SiGe3 channel with an a-SmNbSe4 dielectric by ML-r²SCAN with hybrid band edges (remark: a learned potential made the glass; this method failed a lab check; 4f levels left out) → conduction-band offset ΔEc (barrier for electrons) 1.0 eV
1L-MoTe2 channel with an a-Hf0.9In0.1O1.95 dielectric by ML-r²SCAN with hybrid band edges (remark: a learned potential made the glass; this method failed a lab check) → conduction-band offset ΔEc (barrier for electrons) 1.4 eV
SiGe3 channel with an a-P2Zr2O9 dielectric by ML-r²SCAN with hybrid band edges (remark: a learned potential made the glass; this method failed a lab check) → conduction-band offset ΔEc (barrier for electrons) 2.8 eV
Ga2AsP channel with an a-Tm0.9La0.1O1.5 dielectric by ML-r²SCAN with hybrid band edges (remark: a learned potential made the glass; this method failed a lab check; 4f levels left out) → conduction-band offset ΔEc (barrier for electrons) 1.5 eV
Si channel with an a-Hf0.5Ga0.5O1.5N0.17 dielectric by ML-r²SCAN with hybrid band edges (remark: a learned potential made the glass; this method failed a lab check) → conduction-band offset ΔEc (barrier for electrons) 0.8 eV
GaAs channel with an a-Si0.8Hf0.2O2 dielectric by ML-r²SCAN with hybrid band edges (remark: a learned potential made the glass; this method failed a lab check) → conduction-band offset ΔEc (barrier for electrons) 3.6 eV
GaN channel with an a-Y0.7La0.3O1.5 dielectric by ML-r²SCAN with hybrid band edges (remark: a learned potential made the glass; this method failed a lab check) → conduction-band offset ΔEc (barrier for electrons) 1.5 eV
amorphous Zr0.7Sc0.3O1.13N0.48 on 4H-SiC by ML-r²SCAN with hybrid band edges (remark: a learned potential made the glass; this method failed a lab check) → conduction-band offset ΔEc (barrier for electrons) -0.3 eV
InP channel with an a-Pr0.6Hf0.4O1.7 dielectric by ML-r²SCAN with hybrid band edges (remark: a learned potential made the glass; this method failed a lab check; 4f levels left out) → conduction-band offset ΔEc (barrier for electrons) 2.5 eV
GaN channel with an a-Ti0.7Ga0.3O1.85 dielectric by ML-r²SCAN with hybrid band edges (remark: a learned potential made the glass; this method failed a lab check) → conduction-band offset ΔEc (barrier for electrons) 0.9 eV
GaAs channel with an a-Ba0.8Zr0.2O1.2 dielectric by ML-r²SCAN with hybrid band edges (remark: a learned potential made the glass; this method failed a lab check) → conduction-band offset ΔEc (barrier for electrons) 1.4 eV
amorphous B0.7Hf0.3O1N0.43 on 4H-SiC by ML-r²SCAN with hybrid band edges (remark: a learned potential made the glass; this method failed a lab check) → conduction-band offset ΔEc (barrier for electrons) 1.8 eV
amorphous Sn0.8Ta0.2O2.1 on 4H-SiC by ML-r²SCAN with hybrid band edges (remark: a learned potential made the glass; this method failed a lab check) → conduction-band offset ΔEc (barrier for electrons) -1.4 eV
GaN channel with an a-Ti0.8Sm0.2O1.9 dielectric by ML-r²SCAN with hybrid band edges (remark: a learned potential made the glass; this method failed a lab check; 4f levels left out) → conduction-band offset ΔEc (barrier for electrons) 0.8 eV
GaN channel with an a-Sc0.6Sr0.4O0.79N0.34 dielectric by ML-r²SCAN with hybrid band edges (remark: a learned potential made the glass; this method failed a lab check) → conduction-band offset ΔEc (barrier for electrons) 1.1 eV
GaN channel with an a-Nb0.7Y0.3O2.2 dielectric by ML-r²SCAN with hybrid band edges (remark: a learned potential made the glass; this method failed a lab check) → conduction-band offset ΔEc (barrier for electrons) 1.0 eV
GaN channel with an a-Tm0.9Lu0.1O1.5 dielectric by ML-r²SCAN with hybrid band edges (remark: a learned potential made the glass; this method failed a lab check; 4f levels left out) → conduction-band offset ΔEc (barrier for electrons) 1.3 eV
amorphous Hf0.6Nb0.4O2.2 on Ge by ML-r²SCAN with hybrid band edges (remark: a learned potential made the glass; this method failed a lab check) → conduction-band offset ΔEc (barrier for electrons) 1.7 eV
GaN channel with an a-Sb0.9Si0.1O2.45 dielectric by ML-r²SCAN with hybrid band edges (remark: a learned potential made the glass; this method failed a lab check) → conduction-band offset ΔEc (barrier for electrons) -0.4 eV
4H-SiC channel with an a-Hf0.9Al0.1O1.19N0.51 dielectric by ML-r²SCAN with hybrid band edges (remark: a learned potential made the glass; this method failed a lab check) → conduction-band offset ΔEc (barrier for electrons) 0.2 eV
GaN channel with an a-Hf0.9Ca0.1O1.9 dielectric by ML-r²SCAN with hybrid band edges (remark: a learned potential made the glass; this method failed a lab check) → conduction-band offset ΔEc (barrier for electrons) 1.9 eV
GaP channel with an a-Si0.7Ta0.3O2.15 dielectric by ML-r²SCAN with hybrid band edges (remark: a learned potential made the glass; this method failed a lab check) → conduction-band offset ΔEc (barrier for electrons) 1.7 eV
amorphous Al1O0.33N0.78 on GaP by ML-r²SCAN with hybrid band edges (remark: a learned potential made the glass; this method failed a lab check) → conduction-band offset ΔEc (barrier for electrons) 0.9 eV
GaN channel with an a-Hf0.7Ga0.3O1.59N0.18 dielectric by ML-r²SCAN with hybrid band edges (remark: a learned potential made the glass; this method failed a lab check) → conduction-band offset ΔEc (barrier for electrons) 1.5 eV